compound	symmetry	system	method	remark	result
TiSb2 on GaP(001)	-	-	ML-r2SCAN meta-GGA	-	interface energy E_int 0.92 J/m2
La₆InGa₇Ir₈	P3̄, no. 147	-	ML-r2SCAN meta-GGA	-	room-temperature resistivity 115 μΩ cm
Mg27Te16Se7S4	P-6m2	-	ML-r2SCAN meta-GGA	-	static ε_r 12.7
Fe₇₃B₂₃W₄ glass	-	-	ML-r2SCAN meta-GGA	a learned potential made the glass	formation energy E_f 0.05 eV atom⁻¹
B₂O(AgO₄)	P1̄, no. 2	point defect V_Ag	ML-HSE06 hybrid DFT	further charges may be stable	donor level (0/+) above E_v 0.40 eV
amorphous Ge57Sc43 oxynitride with 24% N	-	-	an ML model of a learned potential	-	ρ 3.98 g/cm^3
Sc3RuC4 on α-Ga2O3(0001)	-	-	ML-r2SCAN with HSE06 band edges	this method failed a lab check	n-type Schottky barrier height -0.09 eV
Hf₃GeO₈	P1, no. 1	-	ML-r2SCAN meta-GGA	-	static ε_r 19.0
Ti3Pd5 on AlSb(001)	-	-	ML-r2SCAN meta-GGA	-	interface energy E_int 0.13 J/m2
Na2UO4	I4/mmm	-	ML-r2SCAN meta-GGA	-	effective hole mass 2.20 m_e
MgSeO₄	I4̄, no. 82	(100) facet	ML-r2SCAN meta-GGA	-	VBM depth below vacuum 8.85 eV
In₂O₃	Ia3̄, no. 206	point defect Co_In	an ML model of the study of a defect (r2SCAN, against HSE06's band edges)	further charges may be stable	defect formation energy E_f (E_F at midgap, most favorable chemical potentials) 0.84 eV